Neural-network predictions for real and hypothetical materials (not first-principles results).

| crystal | theory | remark | separation energy per unit area [J/m^2] |
|---|---|---|---|
| bilayer of IrOF2 | ML-r2SCAN+rVV10 | this method failed a lab check | 0.350 |
| bilayer of TaMnSe2 | ML-r2SCAN+rVV10 | this method failed a lab check | 0.363 |
| bilayer InGeSe | ML-r2SCAN+rVV10 | this method failed a lab check | 0.252 |
| bilayer of YSe3 | ML-r2SCAN+rVV10 | this method failed a lab check | 0.372 |
| bilayer of CuC2S2O6F6 | ML-r2SCAN+rVV10 | this method failed a lab check | 0.162 |
| bilayer of Bi2SeS2 | ML-r2SCAN+rVV10 | this method failed a lab check | 0.273 |
| bilayer of CrPSe3 | ML-r2SCAN+rVV10 | this method failed a lab check | 0.287 |
| bilayer of Pb2As2S5 | ML-r2SCAN+rVV10 | this method failed a lab check | 0.307 |
| bilayer of MnTe2 | ML-r2SCAN+rVV10 | this method failed a lab check | 0.384 |
| bilayer of Nb3I8 | ML-r2SCAN+rVV10 | this method failed a lab check | 0.246 |
| bilayer ZrNF | ML-r2SCAN+rVV10 | this method failed a lab check | 0.353 |
| bilayer of FeC2N2S2 | ML-r2SCAN+rVV10 | this method failed a lab check | 0.217 |